Estimated by a model fitted to DFT

* P3221 SiO2(10-11) on Aea2 Si2CN4(100): estimated r2SCAN+rVV10 ideal work of separation (W_sep) 3.27 J/m²
* P63/mmc La(0001) on Pm-3m ErMg(100): estimated r2SCAN+rVV10 ideal work of separation (W_sep) 1.94 J/m²
* cubic GaSb(110) on rhombohedral KLaO2(10-14): estimated r2SCAN+rVV10 ideal work of separation (W_sep) 0.37 J/m²
* hexagonal Nb4AlC3(0001) on rhombohedral KYS2(0001): estimated r2SCAN+rVV10 (remark: this method failed a lab check: work of separation) ideal work of separation (W_sep) 0.32 J/m²
* hexagonal Mg(0001) on cubic TiRu(110): estimated r2SCAN+rVV10 ideal work of separation (W_sep) 2.82 J/m²
* hexagonal Re(10-10) on tetragonal Hf2Ge(112): estimated r2SCAN+rVV10 ideal work of separation (W_sep) 4.63 J/m²
* hexagonal Be(0001) on tetragonal AgGaSe2(110): estimated r2SCAN+rVV10 (remark: this method failed a lab check: work of separation) ideal work of separation (W_sep) 0.86 J/m²
* cubic YNi2(111) on monoclinic Cu6Sn5(110): estimated r2SCAN+rVV10 ideal work of separation (W_sep) 3.03 J/m²
* cubic Ge(100) on tetragonal AlInAs2(001) [zincblende (100)]: estimated r2SCAN+rVV10 ideal work of separation (W_sep) 0.98 J/m²
* F-43m BAs(110) on Pbcn AlTaO4(010): estimated r2SCAN+rVV10 ideal work of separation (W_sep) 0.51 J/m²
* Pm-3m KMgF3(100) on P-62m SrP(10-10): estimated r2SCAN+rVV10 ideal work of separation (W_sep) 0.82 J/m²
* cubic HfIr3(100) on cubic TbTe(100): estimated r2SCAN+rVV10 ideal work of separation (W_sep) 3.04 J/m²
* hexagonal V2GaC(0001) on rhombohedral GaF3(10-14): estimated r2SCAN+rVV10 (remark: this method failed a lab check: work of separation) ideal work of separation (W_sep) 2.64 J/m²
* cubic Li(100) on cubic Pd(111): estimated r2SCAN+rVV10 ideal work of separation (W_sep) 3.05 J/m²
* tetragonal Cu2CdSnTe4(101) on tetragonal TbPO4(100): estimated r2SCAN+rVV10 ideal work of separation (W_sep) 0.39 J/m²
* cubic Co2MnSi(110) on cubic ErMg(110): estimated r2SCAN+rVV10 ideal work of separation (W_sep) 3.22 J/m²